Task: estimate the ML-r²SCAN+rVV10 result for amorphous Sn22Se78 (remark: a learned potential made the glass).
Answer: density 4.68 g/cm³

Task: estimate the ML-r²SCAN+rVV10 result for amorphous As48Ge8S44 (remark: a learned potential made the glass).
Answer: density 3.50 g/cm³

Task: estimate the ML-r²SCAN+rVV10 result for Si0.94B0.06O1.111N0.572 glass (remark: a learned potential made the glass).
Answer: density 2.51 g/cm³

Q: What does ML-r²SCAN+rVV10 give for 29Ta2O5–37.4SiO2–33.5HfO2 glass (mol%) (remark: a learned potential made the glass)?
A: The density is 6.35 g/cm³.

Q: What does ML-r²SCAN+rVV10 give for 93ZnO–7In2O3 glass (mol%) (remark: a learned potential made the glass)?
A: The density is 5.76 g/cm³.

Task: estimate the ML-r²SCAN+rVV10 result for amorphous Zr67Sr24B9 oxide (remark: a learned potential made the glass).
Answer: density 4.93 g/cm³

Q: What does ML-r²SCAN+rVV10 give for Ag8S92 glass (remark: a learned potential made the glass)?
A: The density is 2.61 g/cm³.

Q: What does ML-r²SCAN+rVV10 give for amorphous Zr86P7Sr7 oxynitride with 6% N (remark: a learned potential made the glass)?
A: The density is 5.18 g/cm³.

Task: estimate the ML-r²SCAN result for Nb31B56Zr13 glass (remark: a learned potential made the glass).
Answer: density 6.69 g/cm³

Q: What does ML-r²SCAN+rVV10 give for amorphous Sn70Si16Mg8In6 oxide (remark: a learned potential made the glass)?
A: The density is 5.74 g/cm³.

Q: What does ML-r²SCAN+rVV10 give for 75Al2O3–21.4SiO2–3.6Nb2O5 glass (mol%) (remark: a learned potential made the glass)?
A: The density is 3.20 g/cm³.

Q: What does ML-r²SCAN+rVV10 give for amorphous P93Hf7 oxide (remark: a learned potential made the glass)?
A: The density is 2.82 g/cm³.

Q: What does ML-r²SCAN+rVV10 give for amorphous Ge32Te38S30 (remark: a learned potential made the glass)?
A: The density is 4.38 g/cm³.

Q: What does ML-r²SCAN+rVV10 give for Sb54Ge22Te10S14 glass (remark: a learned potential made the glass)?
A: The density is 5.53 g/cm³.

Task: estimate the ML-r²SCAN+rVV10 result for Si18As16Te31S35 glass (remark: a learned potential made the glass).
Answer: density 3.65 g/cm³

Q: What does ML-r²SCAN give for amorphous Ni44Ti30B19Al7 (remark: a learned potential made the glass)?
A: The density is 6.34 g/cm³.

Task: estimate the ML-r²SCAN+rVV10 result for 30.9K2O–42.6ZrO2–16.2B2O3–10.3GeO2 glass (mol%) (remark: a learned potential made the glass).
Answer: density 3.43 g/cm³

Task: estimate the ML-r²SCAN+rVV10 result for 72.4In2O3–27.6HfO2 glass (mol%) (remark: a learned potential made the glass).
Answer: density 7.34 g/cm³

Q: What does ML-r²SCAN+rVV10 give for 55ZrO2–45CaO glass (mol%) (remark: a learned potential made the glass)?
A: The density is 4.38 g/cm³.

Task: estimate the ML-r²SCAN+rVV10 result for amorphous La47Zr35Pb18 oxide (remark: a learned potential made the glass).
Answer: density 6.37 g/cm³

Task: estimate the ML-r²SCAN+rVV10 result for Si0.78Zr0.22O1.825N0.117 glass (remark: a learned potential made the glass).
Answer: density 2.87 g/cm³

Task: estimate the ML-r²SCAN result for Fe82B6Nb12 glass (remark: a learned potential made the glass).
Answer: density 7.76 g/cm³

Q: What does ML-r²SCAN+rVV10 give for Ge36Ga22Sb9Te33 glass (remark: a learned potential made the glass)?
A: The density is 5.46 g/cm³.

Task: estimate the ML-r²SCAN+rVV10 result for amorphous Ge30Ga18Te52 (remark: a learned potential made the glass).
Answer: density 5.39 g/cm³

Task: estimate the ML-r²SCAN+rVV10 result for As21Te79 glass (remark: a learned potential made the glass).
Answer: density 5.57 g/cm³

Task: estimate the ML-r²SCAN+rVV10 result for 48.1Ta2O5–30.6Al2O3–14.8TiO2–6.5Nb2O5 glass (mol%) (remark: a learned potential made the glass).
Answer: density 6.02 g/cm³

Task: estimate the ML-r²SCAN+rVV10 result for amorphous Na54Ta46 oxide (remark: a learned potential made the glass).
Answer: density 5.75 g/cm³

Q: What does ML-r²SCAN+rVV10 give for Ag68Ga3Se29 glass (remark: a learned potential made the glass)?
A: The density is 7.89 g/cm³.

Task: estimate the ML-r²SCAN+rVV10 result for 40HfO2–36ZrO2–24TiO2 glass (mol%) (remark: a learned potential made the glass).
Answer: density 6.79 g/cm³

Task: estimate the ML-r²SCAN+rVV10 result for 88.7Al2O3–11.3ZnO glass (mol%) (remark: a learned potential made the glass).
Answer: density 3.28 g/cm³

Task: estimate the ML-r²SCAN result for Zr66N12Mg22 glass (remark: a learned potential made the glass).
Answer: density 5.35 g/cm³

Task: estimate the ML-r²SCAN+rVV10 result for amorphous Ge34Te24S42 (remark: a learned potential made the glass).
Answer: density 3.88 g/cm³